Machine-learning estimates for real and hypothetical materials

Calculations on a dilute Al solute in Hf (P63/mmc) with ML-r2SCAN yield a heat of solution with respect to the pure elemental solute of -0.63 eV.
With ML-r2SCAN, we obtain for a dilute Sn solute in Pt (Fm-3m) a heat of solution with respect to the pure elemental solute of -1.45 eV.